The ML-estimated static permittivity of Ba2PtGe2O7 is 12.